Surrogate-model predictions

[ML-r²SCAN+rVV10] TbMg(110) (Pm-3m) on top of Cu₃Sn(100) (Pmmn): work of separation = 2.27 J/m²
[ML-r²SCAN+rVV10] Ru(10-10) (P6₃/mmc) on top of RbPrSe₂(10-14) (R-3m) (remark: this method failed a lab check: work of separation): work of separation = 1.8 J/m²
[ML-r²SCAN+rVV10] TmTl(100) (Pm-3m) on top of Nb₃Sn(110) (Pm-3n): work of separation = 3.26 J/m²
[ML-r²SCAN+rVV10] GaSb(110) (F-43m) on top of HfS₃(001) (P2₁/m): work of separation = 0.22 J/m²